ErNi3Pd5Rh [Cmmm] / ML-DFT (r2SCAN) / intrinsic resistivity at 300 K: 17 micro-ohm cm
Cu2CdGeTe4(110) contacted by pentaniobium trisilicide (110) / ML-r2SCAN+rVV10 with HSE06 band edges (remark: this method failed a lab check) / n-type SBH: 0.2 eV
barium oxide (100) on lanthanum gallate (001) / ML-r2SCAN+rVV10 (remark: this method failed a lab check) / ideal work of separation (W_sep): 0.8 J/m2
1L-GeSe in contact with molybdenum(110) / ML-r2SCAN+rVV10 with HSE06 band edges (remark: this method failed a lab check) / n-type SBH: 1.0 eV
Sr0.65Si0.27Ta0.08O1.39 glass / ML-DFT (r2SCAN) (remark: a learned potential made the glass) / formation energy per atom (ΔE_f): -3.2 eV per atom
SnCuMn2Ge [Pmma, orthorhombic], (304) surface plane / ML-DFT (r2SCAN) / workfunction: 4.4 eV
zinc telluride (110)/tetragonal barium titanate (110) heterointerface / ML-r2SCAN+rVV10 with HSE06 band edges / valence band offset of ZnTe with respect to BaTiO3: 2.8 eV
Cu6Gd3Ge2 [P4/nmm, tetragonal], (112) surface plane / ML-DFT (r2SCAN) / workfunction: 3.6 eV